A fitted model's guesses (not calculations).

orthorhombic Sc4PdAs8 (Cmmm, no. 65) by ML-r²SCAN → maximum plasma frequency 5.20 eV
tetragonal Sc6Ta5Ni3Ru12 (P-4m2, no. 115) by ML-r²SCAN → maximum plasma frequency 3.68 eV
rhombohedral Ti2Ru3Sr2 (R3m, no. 160) by ML-r²SCAN → maximum plasma frequency 3.51 eV
orthorhombic Pm3Si4 (Immm, no. 71) by ML-r²SCAN → maximum plasma frequency 4.09 eV
orthorhombic YCoAl3 (Pnma, no. 62) by ML-r²SCAN → maximum plasma frequency 4.23 eV
rhombohedral Ta3FeB4Os3W2 (R-3, no. 148) by ML-r²SCAN → maximum plasma frequency 2.77 eV
tetragonal IrZn (P4/mmm, no. 123) by ML-r²SCAN → maximum plasma frequency 8.15 eV
tetragonal Hf2VPtN (P4/mmm, no. 123) by ML-r²SCAN → maximum plasma frequency 3.27 eV
Hf3Rh8Au (P3m1) by ML-r²SCAN → maximum plasma frequency 3.55 eV
monoclinic Sc2Zr4Se3S3 (C2/c, no. 15) by ML-r²SCAN → maximum plasma frequency 3.27 eV
Rh2AlC2 (I4/mmm) by ML-r²SCAN → maximum plasma frequency 5.59 eV
Zr13O2 (P-1) by ML-r²SCAN → maximum plasma frequency 2.26 eV
monoclinic Pd4Sb (Cm, no. 8) by ML-r²SCAN → maximum plasma frequency 4.58 eV
AlMn (C2/m) by ML-r²SCAN → maximum plasma frequency 3.88 eV
tetragonal Zr2MgGa3 (P4_12_12, no. 92) by ML-r²SCAN → maximum plasma frequency 3.06 eV
monoclinic Zr2CuSiPt5 (P2_1/m, no. 11) by ML-r²SCAN → maximum plasma frequency 4.00 eV